Estimates for ideal, clean interfaces

At the estimated r2SCAN+rVV10 level, the tetragonal Cu$_2$CdSnTe$_4$(001)/cubic ZnRh$_2$O$_4$(100) interface shows a work of separation of 1.5 J/m².
According to estimated r2SCAN+rVV10, the tetragonal In(101)/tetragonal PrOCl(001) interface (remark: this method failed a lab check: work of separation) has a work of separation of 0.3 J/m².
According to estimated r2SCAN+rVV10, the cubic PdAs$_2$(110)/cubic Cu$_2$O(110) interface (remark: this method failed a lab check: work of separation) has a work of separation of 1.6 J/m².
At the estimated r2SCAN+rVV10 level, the hexagonal TiB$_2$(10$\bar{1}$1)/monoclinic TiS$_3$(001) interface (remark: this method failed a lab check: work of separation) shows a work of separation of 1.7 J/m².
At the estimated r2SCAN+rVV10 level, Pm-3m SmRh(111) on Fm-3m TbTe(100) shows a work of separation of 1.7 J/m².
At the estimated r2SCAN+rVV10 level, Cmcm CaTi2O4(001) on P212121 ZnO2H2(001) (remark: this method failed a lab check: work of separation) shows a work of separation of 1.7 J/m².
According to estimated r2SCAN+rVV10, the tetragonal Ba$_4$Sb$_2$O(001)/trigonal MgCl$_2$(0001) interface has a work of separation of 0.2 J/m².
According to estimated r2SCAN+rVV10, Fm-3m MgO(100) on Pbca PdSe2(001) has a work of separation of 0.6 J/m².
At the estimated r2SCAN+rVV10 level, Au(001) bonded to MgO(110) (rock salt type) (remark: this method failed a lab check: a work of adhesion's change between two substrates) shows a work of separation of 1.4 J/m².
According to estimated r2SCAN+rVV10, the tetragonal Rb$_2$HgO$_2$(101)/orthorhombic DyCl$_3$(001) interface has a work of separation of 0.3 J/m².
At the estimated r2SCAN+rVV10 level, P-4m2 HgCdTe2(100) [zincblende (110)] on Fm-3m NaF(100) shows a work of separation of 0.2 J/m².
At the estimated r2SCAN+rVV10 level, the cubic GaP(110)/cubic K$_2$Pt(110) interface shows a work of separation of 1 J/m².
At the estimated r2SCAN+rVV10 level, the cubic LaMg(110)/tetragonal CoPt(001) interface shows a work of separation of 3.8 J/m².
According to estimated r2SCAN+rVV10, Ta(110) on MoC(10−10) (tungsten carbide structure) (remark: this method has passed no lab check, and failed one on pairs that react) has a work of separation of 6.3 J/m².
According to estimated r2SCAN+rVV10, the cubic Mo$_3$Ge(111)/rhombohedral B$_6$P(0001) interface (remark: this method failed a lab check: work of separation) has a work of separation of 3.7 J/m².
At the estimated r2SCAN+rVV10 level, the trigonal MgI$_2$(01$\bar{1}$1)/hexagonal CdSe(0001)A interface shows a work of separation of 0.4 J/m².
At the estimated r2SCAN+rVV10 level, the rhombohedral ZnGeO$_3$(0001)/hexagonal CdSe(0001)B interface shows a work of separation of 0.8 J/m².
At the estimated r2SCAN+rVV10 level, the cubic Pd(110)/tetragonal TiAl$_3$(112) interface shows a work of separation of 4.3 J/m².
At the estimated r2SCAN+rVV10 level, the orthorhombic Ti$_3$B$_4$(001)/orthorhombic AlGaN$_2$(010) [wurtzite (10-10)] interface (remark: this method failed a lab check: work of separation) shows a work of separation of 2.6 J/m².
According to estimated r2SCAN+rVV10, the cubic YPt$_2$(111)/cubic ScSe(100) interface has a work of separation of 2.1 J/m².
According to estimated r2SCAN+rVV10, P42/mnm GeO2(100) on R-3m B6P(10-11) has a work of separation of 3.2 J/m².
According to estimated r2SCAN+rVV10, the cubic YAg(110)/monoclinic SrBi$_2$O$_4$(100) interface (remark: this method failed a lab check: work of separation) has a work of separation of 1.1 J/m².
According to estimated r2SCAN+rVV10, the hexagonal ScB$_2$(11$\bar{2}$0)/hexagonal Tm(10$\bar{1}$0) interface has a work of separation of 3.9 J/m².
At the estimated r2SCAN+rVV10 level, F-43m GaP(110) on F-43m YNiSb(110) shows a work of separation of 1.5 J/m².